Surrogate-model predictions

ML-estimated HSE06 run on monoclinic HfO₂, substitutional Ba on the Hf site neighboring a Mn interstitial finished: binding energy of the complex for neutral defects (energy cost of separating the pair) = 4.51 eV